# Surrogate-model predictions for materials that may not exist (not calculations)

According to ML-r2SCAN meta-GGA, CoPd3Mg4 in I4/mmm has a resistivity–mean free path product (ρλ) of 15.7 ×10⁻¹⁶ Ω m².
According to ML-r2SCAN meta-GGA, Sr₃Ga₂P₄ in C2/c has a r2SCAN-calculated gap in the absence of spin-orbit effects of 1.36 eV.
According to ML-r2SCAN+rVV10, Bi₂S in P3̄m1 has a formation energy per atom including spin-orbit coupling of -0.10 eV/atom.
At the ML-r2SCAN meta-GGA level, La9Y3Zn18Cu4 in P-1 shows an imaginary part of the relative permittivity at 633 nm of 20.8.